Q: What does ML-r2SCAN with HSE06 band edges give for c-BN (110) contacted by α-FeSi2 (remark: this method failed a lab check)?
A: The n-SBH is 2.94 eV.

Q: What does ML-r2SCAN with HSE06 band edges give for Ti3Pt on F-terminated diamond(111) (remark: this method failed a lab check)?
A: The n-SBH is 0.47 eV.

Task: estimate the ML-r2SCAN with HSE06 band edges result for Ni3B on F-terminated diamond(110) (remark: this method failed a lab check).
Answer: n-SBH 0.97 eV

Q: What does ML-r2SCAN with HSE06 band edges give for SiGe (100) contacted by V2H (remark: this method failed a lab check)?
A: The n-SBH is 0.65 eV.

Task: estimate the ML-r2SCAN with HSE06 band edges result for Si (110) contacted by Co2Si, with Sc segregated at the interface (remark: this method failed a lab check).
Answer: n-SBH 0.35 eV

Task: estimate the ML-r2SCAN with HSE06 band edges result for Pt2Si on Ge(110) (remark: this method failed a lab check).
Answer: n-SBH 0.63 eV

Q: What does ML-r2SCAN with HSE06 band edges give for CdTe (110) contacted by PtTe (remark: this method failed a lab check)?
A: The n-SBH is 0.53 eV.

Q: What does ML-r2SCAN with HSE06 band edges give for c-BN (001) contacted by PtGa2 (remark: this method failed a lab check)?
A: The n-SBH is 3.33 eV.

Task: estimate the ML-r2SCAN with HSE06 band edges result for ZnO (000-1) contacted by Sc5Pb3 (remark: this method failed a lab check).
Answer: n-SBH -0.12 eV

Q: What does ML-r2SCAN with HSE06 band edges give for Ge (100) contacted by Sc3CoC4 (remark: this method failed a lab check)?
A: The n-SBH is 0.36 eV.

Task: estimate the ML-r2SCAN with HSE06 band edges result for Si (111) contacted by HfOs, with Er segregated at the interface (remark: this method failed a lab check; 4f levels left out).
Answer: n-SBH 0.29 eV

Q: What does ML-r2SCAN with HSE06 band edges give for diamond (100) contacted by LaSi2 (remark: this method failed a lab check)?
A: The n-SBH is 4.35 eV.

Q: What does ML-r2SCAN with HSE06 band edges give for Cr3B4 on Ge(001) (remark: this method failed a lab check)?
A: The n-SBH is 0.60 eV.

Q: What does ML-r2SCAN with HSE06 band edges give for Na on O-terminated diamond(111) (remark: this method failed a lab check)?
A: The n-SBH is 4.29 eV.

Q: What does ML-r2SCAN with HSE06 band edges give for Si (110) contacted by Ni2B (remark: this method failed a lab check)?
A: The n-SBH is 0.53 eV.

Q: What does ML-r2SCAN with HSE06 band edges give for H-terminated diamond (100) contacted by ErPt2 (remark: this method failed a lab check; 4f levels left out)?
A: The n-SBH is 4.04 eV.